| compound | symmetry | case | theory | result |
|---|---|---|---|---|
| tetragonal SnF4 (tin fluoride) | I4/mmm | (0 0 1) slab | an ML model of the study of adsorption in HSE06 (starting from r2SCAN's structures) | E_ad of H using HSE06 0.61 eV |
| trigonal Zr2SnO6 (zirconium tin oxide) | P-31m | (10-11) slab | ML-RPBE | RPBE ΔE_ads(*N) 2.33 eV |
| AgMgAlTe3 | Cm | (010) surface | an ML model of the study of adsorption in HSE06+D4 (starting from r2SCAN+rVV10's structures) | ΔE_ads of S (HSE06-D4) -0.06 eV |
| SnTe | Fm-3m | (100) surface | an ML model of the study of adsorption in HSE06 (starting from r2SCAN's structures) | E_ad of Cl using HSE06 0.07 eV |
| ScSnTe4 | Cmc21 | (010) surface | an ML model of the study of adsorption in HSE06 (starting from r2SCAN's structures) | adsorption energy E_ads of CO calculated with the HSE06 hybrid functional -0.05 eV |
| monoclinic Mn5TiC4 (manganese titanium carbide) | C2/m | (1 0 0) slab | ML-BEEF-vdW, on RPBE's structures | ΔE_CH3* (BEEF-vdW) 0.35 eV |
| GdZn2 | Imma | (010) surface | an ML model of the study of adsorption in HSE06 (starting from r2SCAN+rVV10's structures) | E_ad of H using HSE06 -0.68 eV |
| rhombohedral TiYN2 (titanium yttrium nitride) | R-3m | (0001) slab | ML-RPBE | DFT-RPBE OH adsorption energy -2.20 eV |
| monoclinic Cr2AlN (chromium aluminum nitride) | Cm | (0 1 0) slab | ML-BEEF-vdW, on RPBE's structures | BEEF-vdW oxygen adsorption energy E_ads -1.69 eV |
| cubic LiPdNi2 intermetallic | Fm-3m | (3 3 1) slab | an ML model of the study of adsorption in HSE06+D4 (starting from r2SCAN's structures) | ΔE_ads of H (HSE06-D4) -0.88 eV |
| orthorhombic ZrCaMg intermetallic | Imma | (0 3 1) slab | ML-r2SCAN meta-GGA | E_ads(F) from r2SCAN -3.14 eV |
| monoclinic HfSnO4 (hafnium tin oxide) | P2/c | (0 1 0) slab | ML-RPBE | DFT-RPBE CO adsorption energy -0.54 eV |
| hexagonal RhAg intermetallic | P63/mmc | (0001) slab | ML-RPBE | DFT-RPBE CO adsorption energy -0.38 eV |
| tetragonal RbYTeSe(1 0 1) | P-4m2 | - | an ML model of the study of adsorption in HSE06+D4 (starting from r2SCAN+rVV10's structures) | E_ads of CO (HSE06+D4) -0.64 eV |
| hexagonal LaFePt intermetallic | P-62m | (10-10) slab | ML-RPBE | RPBE ΔE_ads(*C) 2.02 eV |
| triclinic TaMnO4 (tantalum manganese oxide) | P-1 | (1 0 0) slab | ML-RPBE | RPBE ΔE_ads(*H) -0.37 eV |